Estimates, from a fitted model

Each compound, then its ML-estimated Debye temperature θ_D [K]
Zn$_{0.3}$Sn$_{0.7}$S$_{0.41}$Pt$_{0.59}$ (Fm$\bar{3}$m, No. 225) is 198
La$_{11}$In$_{9}$Pt$_{4}$ is 205
Cu(Mo$_{3}$S$_{4}$)$_{2}$ (R$\bar{3}$, No. 148) is 300
Ba3Ni is 103
Ca$_{2}$CoSbO$_{6}$ (P2$_{1}$/c, No. 14) is 530
Zr$_{3}$Ir$_{7}$ is 309
SrTi$_{2}$ (I4/mmm, No. 139) is 235
PrCo₄As₂ (P4₂/mnm) is 347
RbYEuS3 is 253
Ba$_{0.8075}$Eu$_{0.0425}$Ir$_{4}$As$_{12}$ is 301
Nb$_{2}$Mg$_{9}$Sn$_{6}$S$_{26}$ is 310
K2LiAlAs2 is 278
Ce2As2AuO is 238
Zn$_{0.21}$Hg$_{0.79}$Se is 163
LaMnGe3 (P63/mmc) is 267
LaS$_{3}$ is 282
YP0.5As0.5O4 is 525
BaCo$_{3}$AlO$_{3}$ is 380
Mn2.6Yb0.06Rh5B2 (P4/mbm) is 356
NaSm$_{2}$ is 157
Ca3Cu3TeO8 is 383
HfNbTiV$_{0.6}$Pd$_{0.4}$Zr is 252
WB$_{4.19}$Si$_{0.01}$ is 783
Ru$_{3}$O$_{8}$ is 513